1. TaRu on Si(001): ML-r²SCAN interfacial energy per unit area (γ_int) 0.04 J/m²
2. amorphous As31Se16Ga18S35: ML-HSE06 (remark: a learned potential made the glass) estimated bandgap energy with band tails omitted 2.17 eV
3. BiIn4Pt15 in P4/mmm, tetragonal: ML-r²SCAN estimated E_gap 0.00 eV
4. amorphous Ta50Si28Hf15Ti7 oxide: ML-r2SCAN+rVV10 (remark: a learned potential made the glass) energy of formation -3.11 eV/atom
5. ScFeO2 in P21/c, (001) surface: ML-r²SCAN E_vac − EF 3.61 eV
6. Sr2Ca2AlCoN2 in P2/m: ML-r²SCAN bulk modulus B 43.9 GPa
7. (001)-oriented Ru3TiHfLu surface in P4mm, tetragonal: ML-r²SCAN E_vac − EF 2.74 eV
8. Rh2Zr13 in P-1, triclinic: ML-r²SCAN ΔHf -0.19 eV/atom
9. CuYSe2 in C2/m, monoclinic, La_Y, at the allowed chemical potentials that minimize its formation energy: ML-r2SCAN with HSE06 band edges (remark: further charges may be stable) defect formation energy at mid-gap 0.31 eV
10. 1L WS2 on a NbN(100) electrode: ML-r2SCAN+rVV10 unrelaxed work of adhesion 1.01 J/m²
11. hafnium zirconium tin oxide glass (Zr/(Hf+Zr+Sn) = 0.25, Sn/(Hf+Zr+Sn) = 0.19): ML-r2SCAN+rVV10 (remark: a learned potential made the glass) Young modulus 141 GPa
12. InCdAgSe3 in Cm, monoclinic: ML-r²SCAN optical dielectric constant calculated with r2SCAN 8.1